Estimated by a model fitted to DFT

We ran ML-HSE06 on Be on Ga's site next to Ti on Ga's site in zinc-blende GaP (space group F-43m) and found that its association energy for EF at the VBM (energy released on pairing) is 0.38 eV.

We ran ML-HSE06 on Ge on B's site next to Sr on B's site in BN (space group F-43m) and found that its association energy for (Ge_{B}-Sr_{B})⁺² from Ge_{B}⁺¹ + Sr_{B}⁺¹ (energy released on pairing) is -0.2 eV.

We ran ML-HSE06 on H at an interstitial site adjacent to N at an interstitial site in 2H-MoS₂ and found that its association energy for (Hᵢ-Nᵢ)⁰ from Hᵢ⁺¹ + Nᵢ⁻¹ (energy released on pairing) is 2.3 eV.

We ran ML-estimated HSE06 on substitutional Ti adjacent to substitutional vanadium in Si-I and found that its association energy for EF at the CBM (energy released on pairing) is 0.38 eV.

We ran estimated HSE06 on substitutional Fe on the Ti site adjacent to substitutional Mo on the Ti site in tetragonal SrTiO₃ (space group I4/mcm, No. 140) and found that its association energy for (Fe_{Ti}-Mo_{Ti})⁰ from Fe_{Ti}⁻¹ + Mo_{Ti}⁺¹ (energy released on pairing) is 0.06 eV.

We ran estimated HSE06 on substitutional Hf on the Ga site adjacent to a missing N atom in wurtzite GaN and found that its association energy for (Hf_{Ga}-V_{N})⁺¹ from Hf_{Ga}⁺¹ + V_{N}⁰ (energy released on pairing) is 0.38 eV.

We ran ML-HSE06 on a missing W atom adjacent to F at an interstitial site in 2H-WSe₂ and found that its association energy for (V_{W}-Fᵢ)⁻³ from V_{W}⁻² + Fᵢ⁻¹ (energy released on pairing) is -0.07 eV.

We ran ML-predicted HSE06 on Li at an interstitial site adjacent to N at an interstitial site in monoclinic HfO₂ and found that its association energy for (Liᵢ-Nᵢ)⁺⁴ from Liᵢ⁺¹ + Nᵢ⁺³ (energy released on pairing) is -0.15 eV.

We ran surrogate HSE06 on interstitial Cu next to interstitial Cu in alpha-Al2O3 (space group R-3c) and found that its association energy for neutral defects (energy released on pairing) is 2.69 eV.

We ran ML-predicted HSE06 on Cu at an interstitial site adjacent to H at an interstitial site in α-quartz SiO₂ (space group P3₂21, No. 154) and found that its association energy for (Cuᵢ-Hᵢ)⁰ from Cuᵢ⁺¹ + Hᵢ⁻¹ (energy released on pairing) is 2.32 eV.

When H at an interstitial site adjacent to Li at an interstitial site in CuAu-type InGaAs₂ (ordered alloy) is calculated with ML-estimated HSE06, the association energy for neutral defects (energy released on pairing) is 0.03 eV.

We ran surrogate HSE06 on interstitial vanadium (V, which isn't a vacancy) next to interstitial Zn in wurtzite ZnO (space group P63mc) and found that its association energy for (vanadiumᵢ-Znᵢ)⁺² from vanadiumᵢ⁺¹ + Znᵢ⁺² + e⁻ (energy released on pairing) is -0.15 eV.

When Mo on C's site next to interstitial vanadium (V, which isn't a vacancy) in 4H-SiC (space group P63mc) is calculated with ML-predicted HSE06, the association energy for EF at midgap (energy released on pairing) is 0.78 eV.

We ran ML-HSE06 on substitutional Br on the N site adjacent to a missing N atom in β-Si₃N₄ and found that its association energy for (Br_{N}-V_{N})⁰ from Br_{N}⁺¹ + V_{N}⁻¹ (energy released on pairing) is 2.44 eV.

When substitutional Ca on the Al site adjacent to substitutional Sc on the Al site in wurtzite AlN is calculated with surrogate HSE06, the association energy for (Ca_{Al}-Sc_{Al})⁻¹ from Ca_{Al}⁻¹ + Sc_{Al}⁰ (energy released on pairing) is -0.04 eV.

When B on C's site next to Si on C's site in C (space group Fd-3m) is calculated with estimated HSE06, the association energy for neutral defects (energy released on pairing) is 0.29 eV.